Machine-learning estimates, not calculations

crystal  space group  case  method  remark  result
monoclinic ZrO2  -  pair made of a Zn atom occupying a Zr lattice site and a Sn atom occupying a Zr lattice site  ML-predicted HSE06 hybrid DFT  -  binding energy for Sn_Zr⁰ + Zn_Zr⁰ ⇌ (Sn_Zr–Zn_Zr)⁰ (energy released on pairing) 0.31 eV
InGaZnO4  P2/m  Se on O's site next to Sr on Zn's site, an ordered alloy  ML-predicted HSE06 hybrid DFT  shallow levels aren't counted  E(+4/+2) - E_VBM 0.31 eV
Ga1 N1  P63mc  migration of the Ti interstitial, wurtzite, +1 charge state  ML-HSE06 hybrid DFT  -  migration barrier 1.76 eV
cubic Sc2O3  -  pair made of a N atom occupying an O lattice site and a La atom occupying a Sc lattice site  ML-HSE06 hybrid DFT  -  binding energy for La_Sc⁺¹ + N_O⁺⁴ ⇌ (La_Sc–N_O)⁺⁵ (energy released on pairing) -0.03 eV